Cr2TaMo3 (space group Cmmm) by ML-r²SCAN => modulus of elasticity in tension 272 GPa
monoclinic CrAg5 (space group C2) by ML-r²SCAN => modulus of elasticity in tension 97 GPa
Ca2ZnCu4Si3 (space group P63mc) by ML-r²SCAN => modulus of elasticity in tension 121 GPa
K6Bi2O (space group Amm2) by ML-r2SCAN+rVV10 => modulus of elasticity in tension 22.0 GPa
monoclinic Sc2HfTiAs4 (space group P2/m) by ML-r²SCAN => modulus of elasticity in tension 168 GPa
Mg3PdAg (space group Cmcm) by ML-r²SCAN => modulus of elasticity in tension 80 GPa
Ag2MnAl (space group P4/mmm) by ML-r²SCAN => modulus of elasticity in tension 101 GPa
cubic Y5HfZnGa2Pb13 (space group Pm-3m) by ML-r²SCAN => modulus of elasticity in tension 40.6 GPa
monoclinic Ti6VMn2 (space group C2/m) by ML-r²SCAN => modulus of elasticity in tension 135 GPa
tetragonal Hf2VZn5SN3 (space group P4/nmm) by ML-r²SCAN => modulus of elasticity in tension 191 GPa
monoclinic In13H15CuN3O5 (space group Pc) by ML-r2SCAN+rVV10 => modulus of elasticity in tension 41.1 GPa
Sr7Cd3Se2S8 (space group P3m1) by ML-r²SCAN => modulus of elasticity in tension 65 GPa
hexagonal Cs3Na6Be8BrO12 (space group P63/mmc) by ML-r²SCAN => modulus of elasticity in tension 97 GPa
triclinic Sr2CoMoO6 (space group P-1) by ML-r2SCAN+U => modulus of elasticity in tension 142 GPa
orthorhombic AlNi8Cu3 (space group Pmma) by ML-r²SCAN => modulus of elasticity in tension 225 GPa
hexagonal Mg5O4S (space group P63/mmc) by ML-r²SCAN => modulus of elasticity in tension 217 GPa